Learned estimates of DFT results (not simulated directly)

[ML-HSE06, on the structure from r2SCAN] MgCa₅O₆ (space group C2/m): high-frequency dielectric constant (HSE06) = 3.3
[ML-DFT-r2SCAN] Bi₄FeNa₂S₉ (space group P1): r2SCAN-calculated ε_inf = 11
[ML-DFT-r2SCAN] lutetium carbodiimide (Lu₂(CN₂)₃) (space group R3̄c): r2SCAN-calculated ε_inf = 3.6
[ML-r2SCAN and r2SCAN+rVV10] NaMgP (space group F-43m): optical dielectric constant = 5.9
[ML-DFT-r2SCAN] FeScDyLaO₆ (space group P3̄m1): r2SCAN-calculated ε_inf = 5.1
[ML-DFT-HSE06] NiRb₂Se₃ (space group P2₁/m): optical dielectric constant = 5.5
[ML-r2SCAN+U and HSE06] BaMg(SeO4)2 (space group R-3): optical dielectric constant = 2.8
[ML-DFT-r2SCAN] NaPbBr3Cl2 (space group Pnma): optical dielectric constant = 4.0
[ML-DFT-r2SCAN] WVLiNa₂S₆ (space group P1̄): r2SCAN-calculated ε_inf = 7.9
[ML-DFT-HSE06] Be₉BO₉N (space group Cm): optical dielectric constant = 3.1
[ML-DFT-r2SCAN] ordered Sc₀.₂₅Ga₀.₇₅N (space group Cm): r2SCAN-calculated ε_inf = 5.7
[ML-r2SCANh] Sr3Nb2O8 (space group R-3m): optical dielectric constant = 3.3
[ML-DFT-HSE06] SrEuNiO2Br2 (space group Pbca): optical dielectric constant = 3.7
[ML-r2SCAN and r2SCAN+rVV10] ordered CaTe₀.₇₅S₀.₂₅ (space group P4/mmm): optical dielectric constant = 5.6
[ML-r2SCANh] HgGa₂SiSeS₃ (space group Pmn2₁): optical dielectric constant = 6.5
[ML-r2SCAN and HSE06] Mo₄CuFe₅Ti₃O₂₁ (space group P2₁/c): optical dielectric constant = 6.7
[ML-DFT-HSE06] molybdic oxide (MoO₃) (space group P6₃/mcm): optical dielectric constant = 5.7
[ML-DFT-HSE06] Ta₃InO₉ (space group P2₁/m): optical dielectric constant = 4.6
[ML-DFT-HSE06] Zn₃Co₃As₄O₁₆ (space group P2₁/c): optical dielectric constant = 3.3
[ML-DFT-HSE06] SrMgMnAl2N4 (space group P2/m): optical dielectric constant = 5.2
[ML-DFT-HSE06] Nb₃Zr₂AsO₁₂F₄ (space group P2₁/c): optical dielectric constant = 3.9
[ML-DFT-r2SCAN] Li2MgGeSe4 (space group Pmn21): r2SCAN-calculated ε_inf = 4.8
[ML-DFT-r2SCAN] Sn₃CO₄ (space group Cmcm): optical dielectric constant = 5.3
[ML-DFT-HSE06] Ga₃LaCaSe₇ (space group P2₁): optical dielectric constant = 6.3
[ML-DFT-r2SCAN] Sm₂SiO₅ (space group C2/c): r2SCAN-calculated ε_inf = 3.4
[ML-DFT-r2SCAN] Tl₈SeSBr₄ (space group I4̄): optical dielectric constant = 7.2
[ML-r2SCAN and HSE06] V₃CoO₉ (space group I4₁32): optical dielectric constant = 4.4
[ML-DFT-r2SCAN] rubidium metatitanate (Rb₂TiO₃) (space group C2/c): optical dielectric constant = 3.1
[ML-DFT-HSE06] CH8N3O3P (space group P21): optical dielectric constant = 2.3
[ML-DFT-r2SCAN] SnCaBa₂Te₄ (space group P2/m): r2SCAN-calculated ε_inf = 7.5
[ML-DFT-HSE06] W₃HfCl₁₀ (space group I4̄3m): optical dielectric constant = 3.7